Approximate values from a learned model for real and hypothetical materials

ML-r²SCAN+rVV10 run on amorphous Zn63Sn37 oxide (remark: a learned potential made the glass) finished: formation energy = -1.65 eV/atom
ML-r2SCAN run on monoclinic GaPSe2S2(20-1) surface [C2, monoclinic] finished: ionization potential = 6.11 eV
ML-r²SCAN+U run on monoclinic FeMn2KO6(001) surface [C2/m, monoclinic] finished: ionization potential = 3.46 eV
ML-r²SCAN+rVV10 run on orthorhombic GaGe2As [Pmn21, orthorhombic] (remark: without LO-TO splitting) finished: top optical phonon = 292 cm⁻¹
ML-rev-vdW-DF2 run on trigonal Gd2N [P-3m1, trigonal] finished: estimated band gap = 0.00 eV
ML-HSE06 run on amorphous Ge14Ga14Si5Se67 (remark: a learned potential made the glass) finished: estimated gap without tail states = 2.23 eV
ML-r²SCAN+rVV10 run on monolayer WS2 on Cu(110) finished: unrelaxed work of separation = 0.97 J/m²
ML-HSEsol run on La2Al3BiAs8 [P-1] finished: static permittivity = 21.4